Calculated results with some random noise added

Calculations on the N_O-Ti_Ga complex in monoclinic Ga2O3 with approximate HSE06 yield a +2/+1 charge-state transition energy above the VBM of 1.74 eV.

With approximate HSE06, we obtain for a nearest-neighbor pair of a vacancy on the hafnium site and silicon substituting for hafnium in o-HfO2 in Pca21 (remark: the host may rearrange around Si_Hf–v_Hf(0); the host may rearrange around Si_Hf–v_Hf(-2)) a thermodynamic 0/-2 level above the valence band of 2.2 eV.

With approximate HSE06, we obtain for the N_C-P_C pair in 4H-SiC a ε(+1/0) − E_V of 2.5 eV.

Calculations on a nearest-neighbor pair of a Ga vacancy and substitutional W on the In sublattice in InGaZnO4 in P2/m (an ordered alloy) with approximate HSE06 (remark: W_In–v_Ga(0) can rearrange into a lower defect; W_In–v_Ga can rearrange into a lower defect) yield a transition level above valence band (+1/0) of 1.23 eV.

With approximate HSE06, we obtain for a missing La atom next to a V_O vacancy in rhombohedral LaAlO3 in R-3c a position of the -1/-2 level above the VBM of 4.15 eV.

Calculations on a Ca atom occupying a Ga site next to the Ga vacancy in wurtzite GaN with approximate HSE06 (remark: Ca_Ga–v_Ga(+2) can rearrange into a lower defect; the host may rearrange around Ca_Ga–v_Ga(+2); Ca_Ga–v_Ga(+1) can rearrange into a lower defect; the host may rearrange around Ca_Ga–v_Ga(+1); Ca_Ga–v_Ga can rearrange into a lower defect) yield a +2/+1 level relative to the VBM of 0.11 eV.

With approximate HSE06, we obtain for a complex of titanium substituting for hafnium and a hydrogen atom at an interstitial site in HfZrO4 in Pc (an ordered alloy) a 0/-2 level, VBM-referenced of 4.06 eV.

With approximate HSE06, we obtain for the Ge_Al-Hf_Al complex in α-Al2O3 a +2/0 thermodynamic level (from VBM) of 4.33 eV.

Calculations on Zr at a site normally held by Al in the first coordination shell of a vacant Al site in wurtzite AlN with approximate HSE06 yield a ε(-1/-2) − E_V of 2.72 eV.

Calculations on N on the O sublattice paired with Sn at a site normally held by Si at nearest-neighbour distance in alpha-quartz SiO2 in P3221 with approximate HSE06 yield a transition level above valence band (+1/0) of 1.88 eV.

Calculations on one Y atom in place of a host Hf atom paired with N substituting for O at nearest-neighbour distance in HfSiO4 in I41/amd with approximate HSE06 yield a ε(0/-1) above the valence band maximum of 2.42 eV.

With approximate HSE06, we obtain for F on O's site next to F on O's site in zircon-type ZrSiO4 (remark: F_O–F_O(0) has rearranged away from the named sites; the host may rearrange around F_O–F_O(0); the host may rearrange around F_O–F_O(-1)) a E(0/-1) − E_VBM of 6.15 eV.

Calculations on Ca at a site normally held by Zr as a nearest neighbour of the La-on-Zr substitution in monoclinic ZrO2 with approximate HSE06 (remark: the host may rearrange around Ca_Zr–La_Zr(0); the host may rearrange around Ca_Zr–La_Zr(-1)) yield a E(0/-1) − E_VBM of 1.12 eV.